Surrogate-model predictions

[ML-estimated HSE06 hybrid DFT] 4H-carborundum, Co_Si–Sc_Si complex: binding energy (positive if they attract) (Fermi level at the valence band's top) = 0.48 eV
[surrogate HSE06 hybrid DFT] cubic boron monoarsenide, Ag_B–Beᵢ complex: binding energy (positive if they attract) (Ag_B(-2) + Be_i(0) → Ag_B–Be_i(-2)) = 0.25 eV
[ML-HSE06 hybrid DFT] GaN (gallium(III) nitride), Li_Ga–Coᵢ complex: binding energy (positive if they attract) (Li_Ga(-2) + Co_i(+1) → Li_Ga–Co_i(-1)) = 1.93 eV
[ML-predicted HSE06 hybrid DFT] wurtzite beryllia, Te_O–Liᵢ complex (remark: shallow levels aren't counted): transition level above valence band (+2/+1) = 1.38 eV
[ML-estimated HSE06 hybrid DFT] sinoite (disilicon dinitride oxide), Ag_Si–Be_Si complex (remark: shallow levels aren't counted): transition level below conduction band (-1/-2) = 4.61 eV
[ML-estimated HSE06 hybrid DFT] monoclinic hafnium dioxide, Be_Hf–Nb_Hf complex (remark: shallow levels aren't counted): transition level above valence band (-1/-2) = 4.31 eV
[ML-HSE06 hybrid DFT] tetragonal germanium oxide, P_O–Feᵢ complex: binding energy (positive if they attract) (Fermi level at mid-gap) = 1.41 eV
[surrogate HSE06 hybrid DFT] zinc-blende InP (F-43m), Mn on In's site next to Te on P's site: binding energy (positive if they attract) (Mn_In(0) + Te_P(+1) → Mn_In–Te_P(+1)) = 0.35 eV
[estimated HSE06 hybrid DFT] AlN (aluminium nitride), La_Al–Nᵢ complex: binding energy (positive if they attract) (between neutral defects) = 0.46 eV
[estimated HSE06 hybrid DFT] ordered Hf₀.₅Zr₀.₅O₂ (Pc, no. 7), Fᵢ–Hᵢ complex, ordered alloy (remark: shallow levels aren't counted): transition level above valence band (0/-2) = 4.15 eV
[ML-predicted HSE06 hybrid DFT] 2H-molybdenum(IV) sulfide (P6₃/mmc, no. 194), Be_Mo–Ti_Mo complex: binding energy (positive if they attract) (Be_Mo(0) + Ti_Mo(0) → Be_Mo–Ti_Mo(0)) = 0.63 eV
[ML-predicted HSE06 hybrid DFT] bixbyite In2O3 (Ia-3), P on O's site next to interstitial vanadium (V, which isn't a vacancy): binding energy (positive if they attract) (P_O(+5) + vanadium_i(+3) → P_O–vanadium_i(+8)) = -3.25 eV